CoSi2 (111)–MoS2 monolayer interface; ML-r²SCAN+rVV10 with HSE06 band edges (remark: this method failed a lab check); φBn 0.98 eV
monolayer SnO on Rh(110); ML-r²SCAN+rVV10 with HSE06 band edges (remark: this method failed a lab check); φBn 2.12 eV
monolayer InSe on ZrSiS; ML-r²SCAN+rVV10 with HSE06 band edges (remark: this method failed a lab check); φBn 0.72 eV
Rh (100)–GaTe monolayer interface; ML-r²SCAN+rVV10 with HSE06 band edges (remark: this method failed a lab check); φBn 0.90 eV
monolayer ZrSe2 on ZrN(100); ML-r²SCAN+rVV10 with HSE06 band edges (remark: this method failed a lab check); φBn 0.18 eV
monolayer PtSe2 on NbSe2; ML-r²SCAN+rVV10 with HSE06 band edges (remark: this method failed a lab check); φBn 1.34 eV
ZrN (100)–Sb2Te3 monolayer interface; ML-r²SCAN+rVV10 with HSE06 band edges (remark: this method failed a lab check); φBn -0.44 eV
monolayer SnS2 on Ag(110); ML-r²SCAN+rVV10 with HSE06 band edges (remark: this method failed a lab check); φBn 0.14 eV
Au (100)–WSSe monolayer (Se side down) interface; ML-r²SCAN+rVV10 with HSE06 band edges (remark: this method failed a lab check); φBn 1.14 eV
ZrN (100)–SnS2 monolayer interface; ML-r²SCAN+rVV10 with HSE06 band edges (remark: this method failed a lab check); φBn 0.18 eV
Pt3Sn (111)–Bi2Te3 monolayer interface; ML-r²SCAN+rVV10 with HSE06 band edges (remark: this method failed a lab check); φBn -0.49 eV
PtTe–antimonene monolayer interface; ML-r²SCAN+rVV10 with HSE06 band edges (remark: this method failed a lab check); φBn 1.11 eV
Cu (100)–GaS monolayer interface; ML-r²SCAN+rVV10 with HSE06 band edges (remark: this method failed a lab check); φBn 0.59 eV
AuAl2 (111)–BiOCl monolayer interface; ML-r²SCAN+rVV10 with HSE06 band edges (remark: this method failed a lab check); φBn -0.37 eV
Nb2CS2–SnO monolayer interface; ML-r²SCAN+rVV10 with HSE06 band edges (remark: this method failed a lab check); φBn 3.14 eV
monolayer PdS2 on Au(100); ML-r²SCAN+rVV10 with HSE06 band edges (remark: this method failed a lab check); φBn 0.56 eV
MoSi2 (110)–PtSe2 monolayer interface; ML-r²SCAN+rVV10 with HSE06 band edges (remark: this method failed a lab check); φBn 0.85 eV
CoSi2 (110)–PdSe2 monolayer interface; ML-r²SCAN+rVV10 with HSE06 band edges (remark: this method failed a lab check); φBn 1.08 eV
NiAl (110)–MoSi2N4 monolayer interface; ML-r²SCAN+rVV10 with HSE06 band edges (remark: this method failed a lab check); φBn 1.02 eV
monolayer antimonene on HfTe2; ML-r²SCAN+rVV10 with HSE06 band edges (remark: this method failed a lab check); φBn 1.39 eV
monolayer HfS2 on Mo(110); ML-r²SCAN+rVV10 with HSE06 band edges (remark: this method failed a lab check); φBn 0.41 eV
Mo (110)–arsenene monolayer interface; ML-r²SCAN+rVV10 with HSE06 band edges (remark: this method failed a lab check); φBn 0.83 eV
monolayer PtSe2 on As(01-12); ML-r²SCAN+rVV10 with HSE06 band edges (remark: this method failed a lab check); φBn 0.56 eV
monolayer BiOCl on Cd(10-10); ML-r²SCAN+rVV10 with HSE06 band edges (remark: this method failed a lab check); φBn -0.29 eV
TiS2–ZrSe2 monolayer interface; ML-r²SCAN+rVV10 with HSE06 band edges (remark: this method failed a lab check); φBn 0.88 eV
monolayer HfSe2 on Ga(010); ML-r²SCAN+rVV10 with HSE06 band edges (remark: this method failed a lab check); φBn 0.22 eV
Ti3C2Cl2–ZrNCl monolayer interface; ML-r²SCAN+rVV10 with HSE06 band edges (remark: this method failed a lab check); φBn 0.25 eV
Td-WTe2–MoS2 monolayer interface; ML-r²SCAN+rVV10 with HSE06 band edges (remark: this method failed a lab check); φBn 0.52 eV
NbS2–MoTe2 monolayer interface; ML-r²SCAN+rVV10 with HSE06 band edges (remark: this method failed a lab check); φBn 1.41 eV
monolayer SnO on NbN(100); ML-r²SCAN+rVV10 with HSE06 band edges (remark: this method failed a lab check); φBn 1.36 eV
monolayer GaTe on Rh(110); ML-r²SCAN+rVV10 with HSE06 band edges (remark: this method failed a lab check); φBn 0.86 eV
Pd (111)–MoTe2 monolayer interface; ML-r²SCAN+rVV10 with HSE06 band edges (remark: this method failed a lab check); φBn 0.87 eV